Machine-learning estimates for possibly hypothetical materials.

We ran ML-r2SCAN+rVV10 on the interface between osmium(0001) and TiSi-terminated Mn5Si3-type pentatitanium trisilicide (0001) (remark: this method failed a lab check) and found that its contact angle is 74 degrees.
We ran ML-r2SCAN+rVV10 on the interface between titanium nitride (001) and Fe2P-type palladium silicide (10−11) (remark: this method failed a lab check) and found that its contact angle is 92 degrees.
When the interface between rhodium(001) and fluorite-type strontium fluoride (110) is calculated with ML-r2SCAN+rVV10 (remark: this method failed a lab check), the contact angle is 143 degrees.
We ran ML-r2SCAN+rVV10 on Bi(0001) on ThO2(111) (fluorite structure) (remark: this method failed a lab check) and found that its contact angle is 84 degrees.